Rough figures, taken from calculations and perturbed at random

Q: What does approximate HSE06 give for the N monovacancy and an empty B lattice site side by side in BN [F-43m] (remark: v_B(-3) may not be converged; v_N can rearrange into a lower defect)?
A: The binding energy at E_F = the conduction band's bottom is 1.73 eV.

Task: estimate the approximate HSE06 result for the nearest-neighbour pair of a vacancy left by a missing Si atom and As on the Si sublattice in silicon.
Answer: association energy for As_Si(+1) + v_Si(0) → As_Si–v_Si(+1) 0.92 eV

Q: What does approximate HSE06 give for a complex of substitutional S on the O site and S at a site normally held by O at nearest-neighbour separation in monoclinic HfO2 [P21/c] (remark: a level of S_O–S_O may be missing)?
A: The ε(+4/+2) − E_V is 2.12 eV.

Task: estimate the approximate HSE06 result for Ru_int with charge +2 in Al2O3 [R-3c] (corundum) (remark: At the highest saddle the closed shell isn't the lowest electronic state).
Answer: long-range migration barrier (along [0 0 1]) 4.63 eV

Q: What does approximate r2SCAN give for Ta hopping via vacancies in Nb [Im-3m] (bcc, on Nb's site, paired with a vacancy of Nb)?
A: The energy barrier for diffusion (excluding formation) (in all three dimensions) is 0.76 eV.

Q: What does approximate HSE06 give for In on the Ga site next to a missing Ga atom in β-Ga2O3 [C2/m] (remark: In_Ga–v_Ga can rearrange into a lower defect; v_Ga can rearrange into a lower defect)?
A: The binding energy (positive if they attract) (In_Ga(0) + v_Ga(-1) → In_Ga–v_Ga(-1)) is 0.14 eV.

Q: What does approximate HSE06 give for Sn on Si's site next to interstitial H in quartz (SiO2) [P3221]?
A: The 0/-1 ionization level above the VBM is 5.06 eV.

Task: estimate the approximate HSE06 result for Y on the Zr sublattice and a vacancy left by a missing O atom on neighbouring sites in Hf0.5Zr0.5O2 in hafnia's polar orthorhombic form, with Hf and Zr in alternate (001) planes.
Answer: binding energy (positive if they attract) (Y_Zr(-1) + v_O(-2) → Y_Zr–v_O(-3)) 0.14 eV

Task: estimate the approximate HSE06 result for Ge on Si's site next to a vacancy of Si in beta-Si3N4 [P63/m] (remark: Ge_Si–v_Si can rearrange into a lower defect; v_Si can rearrange into a lower defect).
Answer: binding energy (positive if they attract) (Ge_Si(0) + v_Si(-2) → Ge_Si–v_Si(-2)) 0.43 eV

Q: What does approximate HSE06 give for the O vacancy paired with the O vacancy in orthorhombic Si2N2O?
A: The transition level above valence band (+2/0) is 1.21 eV.

Task: estimate the approximate HSE06 result for Si on the Ga sublattice adjacent to substitutional In on the Ga site in wurtzite GaN.
Answer: binding energy evaluated at the valence band's top 0.38 eV

Q: What does approximate HSE06 give for the first-neighbour pair formed by Si on the Hf sublattice and the B-on-Si substitution in HfSiO4 [I41/amd] (remark: the host may rearrange around B_Si–Si_Hf(+2))?
A: The pair binding energy (B_Si(+1) + Si_Hf(+1) → B_Si–Si_Hf(+2)) is 1.11 eV.

Q: What does approximate r2SCAN give for Mg(i) with charge +2 in CdTe [F-43m] (zinc-blende)?
A: The hopping barrier for long-range diffusion (in all three dimensions) is 0.53 eV.

Q: What does approximate HSE06 give for the nearest-neighbour configuration of an empty O lattice site and a single N atom replacing O in Cu2O [Pn-3m]?
A: The complex binding energy, N_O(0) + v_O(0) → N_O–v_O(0) is -0.67 eV.

Q: What does approximate HSE06 give for one Zn atom in place of a host Ga atom next to the Li_i defect in zinc-blende GaAs [F-43m]?
A: The binding energy at E_F = the valence band's top is 0.28 eV.

Q: What does approximate HSE06 give for the In monovacancy immediately neighbouring a single Zn atom replacing Ga in InGaZnO4 [P2/m] (an ordered alloy) (remark: Zn_Ga–v_In(-4) can rearrange into a lower defect; Zn_Ga–v_In(-4) may not be converged; Zn_Ga–v_In can rearrange into a lower defect)?
A: The energy released by the reaction Zn_Ga(-1) + v_In(-3) → Zn_Ga–v_In(-4) is -0.72 eV.